ML-HSE06 hybrid DFT predicts that Bi3BaTe3BrF4 (space group #156) has an estimated band gap of 1.67 eV.
ML-HSE06 hybrid DFT gives NiSr2Te3O12 (space group #81) an estimated band gap of 3.22 eV.
ML-HSE06 hybrid DFT predicts that W3Co3Ba8C2O24 (space group #4) has an estimated band gap of 2.95 eV.
ML-HSE06 hybrid DFT gives TiAlOF5 (space group #1) an estimated band gap of 5.59 eV.
ML-HSE06 hybrid DFT predicts that Zr10Hf6GeN6 (space group #1) has an estimated band gap of 0.00 eV.
ML-HSE06 hybrid DFT predicts that CrTeS4 (space group #12) has an estimated band gap of 0.35 eV.
ML-HSE06 hybrid DFT predicts that CdZn2As2 (space group #73) has an estimated band gap of 0.45 eV.
ML-HSE06 hybrid DFT predicts that CoGa3B4O12 (space group #12) has an estimated band gap of 3.91 eV.
ML-GW (G0W0@HSE06) gives HgIn4Sb4S (space group R3m) an estimated band gap of 0.17 eV.
ML-HSE06 hybrid DFT predicts that gadolinium tungstate (space group #60) has an estimated band gap of 6.32 eV.
ML-HSE06 hybrid DFT gives Pd3AgGe (space group P4/nmm) an estimated band gap of 0.00 eV.
ML-DD-r2SCANH with spin-orbit coupling gives silver orthothioantimonite (space group #15) an estimated band gap of 2.21 eV.
ML-GW (G0W0@r2SCAN) predicts that Ti3Sc2Mg3O12 (space group #230) has an estimated band gap of 6.51 eV.
ML-HSE06 hybrid DFT predicts that W4Ru6O27 (space group #12) has an estimated band gap of 1.16 eV.
ML-HSE06 hybrid DFT gives Os2CoCa2O7 (space group #113) an estimated band gap of 1.01 eV.
ML-HSE06 hybrid DFT predicts that NiSe4 (space group #1) has an estimated band gap of 0.25 eV.
ML-HSE06 hybrid DFT predicts that Be6BAsO4N4 (space group #62) has an estimated band gap of 5.51 eV.
ML-DD-r2SCANH gives Tl2H6C14S5 (space group Pc) an estimated band gap of 2.08 eV.
an ML model of an optimally tuned hybrid with spin-orbit coupling predicts that MgZn2Se3 (space group Imm2) has an estimated band gap of 3.34 eV.
ML-HSE06 hybrid DFT gives Co3VPt4 (space group P-43m) an estimated band gap of 0.00 eV.
ML-G0W0 with spin-orbit coupling predicts that Be3CdTe4 (space group #115) has an estimated band gap of 2.69 eV.
ML-HSE06 hybrid DFT predicts that W2Ba4O9 (space group #150) has an estimated band gap of 1.23 eV.
ML-HSE06 hybrid DFT gives ZnTiWAs3O12 (space group #161) an estimated band gap of 1.22 eV.
ML-HSE06 hybrid DFT gives Mg3K2S4 (space group #72) an estimated band gap of 4.31 eV.